ML estimates for materials that may not exist.

compound & space group & case & method & remark & result \\
\hline
InNi$_3$Zr$_2$ & P6$_3$/mmc & - & ML-r²SCAN & - & formation energy from the elements -0.38 eV atom⁻¹ \\
K$_2$SbB$_3$O$_8$ & P2$_1$/c & migration of the oxygen vacancy, ion charge: -2, path: the easiest & ML-HSE06 on a learned potential's paths & - & migration energy barrier 0.81 eV \\
CsLa4AlZrTa4O20 & P-1 & - & ML-r²SCAN & - & formation energy from the elements -3.40 eV atom⁻¹ \\
PbSn$_{0.5}$Hf$_{0.5}$O$_3$–LaGaO$_3$ heterointerface on a (001) SrTiO$_3$ substrate & - & - & an ML model of a dielectric-dependent hybrid+SOC & this method failed a lab check & valence band discontinuity ΔE$_v$ (positive if higher in PbHf$_{0.5}$Sn$_{0.5}$O$_3$) 0.85 eV \\
SrCaIn2SbTeAs & P1 & - & ML-r²SCAN+rVV10 & - & average electron effective mass 0.220 m₀ \\
Si–Hg$_{0.125}$Zn$_{0.875}$S$_{0.125}$Se$_{0.875}$ heterointerface on a (001) GaAs substrate & - & - & ML-HSE06+SOC & this method failed a lab check & valence band discontinuity ΔE$_v$ (positive if higher in Si) 0.65 eV \\
amorphous Si$_{0.53}$La$_{0.42}$Ti$_{0.05}$O$_{1.79}$ & - & - & ML-HSE06 & a learned potential made the glass & estimated E$_g$ (with band tails) 5.25 eV \\
Cd3ZrP2S2 & P-4m2 & - & ML-r²SCAN & - & estimated band gap 1.50 eV \\
amorphous Se$_{0.54}$Ge$_{0.26}$Te$_{0.2}$ & - & - & ML-r²SCAN+rVV10 & a learned potential made the glass & E$_{form}$ -0.12 eV atom⁻¹ \\
GeO$_2$(101) (P4$_2$/mnm)/Ga$_2$O$_3$(100) (C2/m) stack & - & - & ML-r²SCAN+rVV10 & this method failed a lab check & ideal work of separation (W$_{sep}$) 1.35 J/m^2 \\
MgMnO2 & Pmmn & - & ML-r²SCAN+U and HSE06 & - & static dielectric constant κ 15.4 \\
Sn2P2Se6 & P21/c & (10-2) surface & ML-r²SCAN+rVV10 & - & γ$_{surf}$ 0.25 J/m^2 \\